Estimated by a model fitted to DFT

crystal, symmetry, case, method, remark, result
monoclinic HfO2, -, defect pair of a W dopant on a Hf site and a Ti dopant on a Hf site, surrogate HSE06, -, "association energy (neutral pair from neutral constituents, > 0 is attractive) 0.12 eV"
α-Al2O3, -, defect pair of a Sn dopant on an Al site and a B dopant on an Al site, ML-estimated HSE06, -, "association energy (neutral pair from neutral constituents, > 0 is attractive) 0.63 eV"
low quartz (O2Si), -, defect pair of Na at an interstitial site and Be at an interstitial site, ML-predicted HSE06, shallow levels aren't counted, (+/-) level relative to the valence band maximum 6.78 eV
sinoite (N2OSi2), -, defect pair of a F dopant on an O site and a Cl dopant on a N site, ML-predicted HSE06, shallow levels aren't counted, (-/3-) level relative to the valence band maximum 6.28 eV
2H-MoS2, P63/mmc, C on S's site next to interstitial Mn, ML-HSE06, -, "association energy (C_S^- + Mn_i^+ ⇌ (C_S–Mn_i)^0, > 0 is attractive) 2.22 eV"
4H-CSi, -, defect pair of a Te dopant on a Si site and an Al dopant on a C site, surrogate HSE06, shallow levels aren't counted, (+/-) level's depth below the conduction band minimum 0.33 eV
monoclinic ZrO2, P21/c, Ti on Zr's site next to interstitial Cr, ML-estimated HSE06, shallow levels aren't counted, (2+/+) level relative to the valence band maximum 2.78 eV
Si-I, -, defect pair of Ga on a lattice site and Ag on a lattice site, surrogate HSE06, shallow levels aren't counted, (0/-) level relative to the valence band maximum 0.66 eV
wurtzite AlN, -, "Sr–vacancy pair moving on the Al sublattice, 4- charge state", surrogate r2SCAN, -, migration barrier 2.97 eV
wurtzite GaN, -, defect pair of a N vacancy and a La dopant on a Ga site, ML-estimated HSE06, -, "association energy (La_Ga^0 + V_N^- ⇌ (La_Ga–V_N)^-, > 0 is attractive) 1.39 eV"